Estimates from a network trained on simulations for known or invented materials

Calculations on an Au3Al7(111) slab [Im-3m] with ML-DFT (r2SCAN) yield a hydrogen adsorption energy calculated with the r²SCAN functional of -0.24 eV. With ML-r²SCAN+U, we obtain for AcMo(PO4)2 [P-3] (remark: without LO-TO splitting) an ω_max(Γ) of 1155 1/cm. With ML-DFT (r2SCAN), we obtain for CsAlAsH [P63mc] a conduction-band effective mass of 0.32 m₀. With ML-DFT (r2SCAN), we obtain for Ba(IO3)2·H2O [C2/c] (at 300 K) an isotopically pure lattice thermal conductivity of 1.37 W m-1 K-1.